Neural-network predictions for known or invented materials (not simulated directly)

ML-r²SCAN run on CuFeGaTaZr2 (#139) (remark: without LO-TO splitting) finished: highest zone-center phonon = 274 cm⁻¹
ML-r²SCAN run on URbO3Cl (#11) (remark: without LO-TO splitting) finished: highest zone-center phonon = 845 cm⁻¹
ML-r²SCAN+U run on Li8MnO6 (P63cm) (remark: without LO-TO splitting) finished: highest zone-center phonon = 737 cm⁻¹
ML-r²SCAN+rVV10 run on ordered Mg0.5Zn0.5SnAs2 (#44) (remark: without LO-TO splitting) finished: highest zone-center phonon = 305 cm⁻¹
ML-r²SCAN run on magnesium titanium technetium nitride (Mg2Ti3Tc3N2) (#146) (remark: without LO-TO splitting) finished: highest zone-center phonon = 608 cm⁻¹
ML-r²SCAN+U run on bismuth gallium oxide (BiGaO3) (#33) (remark: without LO-TO splitting) finished: highest zone-center phonon = 689 cm⁻¹
ML-r²SCAN run on AgYSe2 (R-3m) (remark: without LO-TO splitting) finished: highest zone-center phonon = 195 cm⁻¹
ML-r²SCAN+U run on CrAlSr3S4O3 (#2) (remark: without LO-TO splitting) finished: highest zone-center phonon = 865 cm⁻¹
ML-r²SCAN run on LiCuP2N4 (I-4) (remark: without LO-TO splitting) finished: highest zone-center phonon = 1049 cm⁻¹
ML-r²SCAN run on Zn4ZrTiO8 (C2/m) (remark: without LO-TO splitting) finished: highest zone-center phonon = 714 cm⁻¹
ML-r²SCANh run on barium indium tantalum oxide (Ba4InTaO8) (#65) (remark: without LO-TO splitting) finished: highest zone-center phonon = 784 cm⁻¹
ML-r²SCAN run on HgBeS2 (Cm) (remark: without LO-TO splitting) finished: highest zone-center phonon = 537 cm⁻¹